README: all listed values are machine-learned estimates of what the stated method would give and should not be cited as calculations or measurements. Some random noise has been added.

Our ML-predicted r2SCAN estimate of the relaxed adhesion energy (work per area to split the interface, minimized over which surface keeps the impurity) for the Cr(110)/Zr-ended orthorhombic perovskite-type SrZrO3(101) stack with 0.58 ML of Cr between the layers (remark: not checked against measurements) is 1.9 J/m2.
In the case of Ag(111) on pseudobrookite-type Ta3N5(011) with H at 6.2 atoms per nm² trapped beneath the film (remark: not checked against measurements), the film-substrate work of separation (including relaxation, with the impurity remaining on the surface where it is more stable) from ML-predicted r2SCAN is about 0.3 J/m².
For the interfacial work of separation for the Sb(0001)/MnP-type NiSi(111) interface after the addition of B impurities at 1.1e15 cm⁻² (remark: this method has passed no lab check, and failed one on pairs that react), the ML-predicted r2SCAN+rVV10 value is 0.7 J/m².
If you need the work of separation after relaxation for Pb(001)/Si-ended Mo3Si(110) (A15 structure) with 3.0 atoms of Cl per square nanometre between film and substrate (remark: not checked against measurements), ML-predicted r2SCAN gives about 0.59 J/m².
ML-predicted r2SCAN+rVV10 separation energy per unit area (after relaxation, impurity kept on the side that minimizes the energy) for Bi(0001) on tungsten carbide-type TaN(10-10) with O at a dose of 8.9e14 cm^-2 trapped beneath the film (remark: this method has passed no lab check, and failed one on pairs that react): about 1.1 J/m².
The entry for the Sn(100)/tugarinovite-type MoO2(010) interface with 12.1 Cl atoms per square nanometre (remark: not checked against measurements) records the ML-predicted r2SCAN relaxed work of separation (cost per unit area of detaching the film, with the impurity on the more favourable face) as 0.33 J/m².
The entry for the Ag(001)/TaN(10-10) (tungsten carbide structure) junction incorporating B at a coverage of 1.09 ML (remark: this method has passed no lab check, and failed one on pairs that react) records the ML-predicted r2SCAN+rVV10 impurity-modified work of separation as 2.2 J/m2.
The predicted separation energy per unit area (after relaxation, impurity kept on the side that minimizes the energy) for W(110)/ζ-Fe2N-type V2C(111) with S at a coverage of 0.38 ML between film and substrate (remark: not checked against measurements), using ML-predicted r2SCAN, is about 1.84 J/m².
Note that the ML-predicted r2SCAN+rVV10 relaxed adhesion energy (work per area to split the interface, minimized over which surface keeps the impurity) for the Al(111)/Ti-ended Mn5Si3-type Ti5Si3(0001) interface with C at an areal density of 6.3 nm^-2 (remark: this method has passed no lab check, and failed one on pairs that react) is 2.1 J/m2.
ML-predicted r2SCAN | an interface holding 7.6 F atoms per square nanometre between Ni(001) and SrO(001) (rock salt structure) (remark: not checked against measurements) | work of separation (relaxed, with the impurity staying on whichever surface gives the lower energy) | 0.8 J/m2
